Cu₅Te₂Se₂ [C2/m, no. 12] by ML-r2SCAN → shear modulus G 16.2 GPa
ScInGa₂O₆ [R3, no. 146], Alᵢ by an ML model of the study of a defect (r2SCAN, against HSE06's band edges) (remark: further charges may be stable) → defect formation energy (DFE) with E_F at the center of the band gap, under defect-favoring growth conditions -0.17 eV
bismuth niobate (010)/magnesium fluoride (100), coincidence cell 2 by ML-r2SCAN+rVV10 with HSE06 band edges → valence band lineup (BiNbO₄ measured from MgF₂) 4.94 eV
Pd₅Ag₇ [C2/m, no. 12], (201) facet by ML-r2SCAN → work function 4.69 eV